Provenance: each value below was estimated by a machine-learned model emulating the named method, and none was calculated or measured. Some random noise has been added.

Here the defect-pair binding energy for a defect pair in monolayer MoTe2 with C substituting for Te next to one Mo atom adsorbed on the sheet (remark: all defects neutral) is given by estimated HSE06 as 0.13 eV.
The table lists the estimated HSE06 defect-defect binding energy for Mn substituting for Si adjacent to one Nb atom in place of a host Si atom in Si (remark: all defects neutral) as 2.7 eV.
For the pair binding strength (energy by which the neutral pair lies below its separate neutral constituents) of the nearest-neighbour pair of a single P atom replacing O and interstitial Ag in β-Ga2O3, estimated HSE06 yields about 1.5 eV.
Q: What is the estimated HSE06 pair dissociation energy (energy needed to split the neutral pair into isolated neutral defects) for Zr at a site normally held by Ge and one W atom in an interstitial position in adjacent positions in the germanium lattice? A: 1.65 eV.
For an overlayer of Rh(001) on rutile-type TiO2(110) with 13.7 atoms of N per square nanometre at the buried interface (remark: not checked against measurements), the estimated r2SCAN relaxed separation work (lower of the values for leaving the impurity on the film or on the substrate) is 0.1 J/m2.
According to estimated r2SCAN, the bulk-to-interface segregation energy for a single Sn atom replacing Ge at the interface of Ge(001) with an overlayer of amorphous TiZrO4 (remark: an idealized interface; a learned potential made the glass) equals -0.5 eV.
The short answer is that the estimated HSE06 neutral-state binding energy for one Ti atom in an interstitial position immediately neighbouring one Pd atom in an interstitial position in germanium is 1.0 eV.
We consider a single Be2PV defect in Ge, for which the estimated HSE06 vacancy-dopant cluster binding energy (amount by which the neutral cluster lies below all its isolated neutral parts) is 2.7 eV.
Estimated r2SCAN relaxed separation work for Pt3Sn(111)/V-ended aluminium diboride-type VB2(0001) with Al impurities at 6.0e14 cm⁻² between film and substrate (remark: not checked against measurements): 3.91 J/m².
For the W interstitial and B at an interstitial site side by side in germanium, the pair binding energy (neutral charge states, negative if unbound) expected from estimated HSE06 is 1.8 eV.
For the nearest-neighbour configuration of O occupying one Ge site and a single Nb atom replacing Ge in Ge (Fd-3m) (remark: all defects neutral), estimated HSE06 gives the defect-pair binding energy as 2.50 eV.
The estimated HSE06 result for the defect-defect binding energy of the nearest-neighbour configuration of one C atom in place of a host Ge atom and substitutional Re on the Ge site in germanium (remark: all defects neutral) is 1.1 eV.
For the interface between Ba(110) and bixbyite-type Sc2O3(110) containing Cl at a coverage of 1.12 ML (remark: not checked against measurements), the estimated r2SCAN work of separation is about 0.8 J/m².
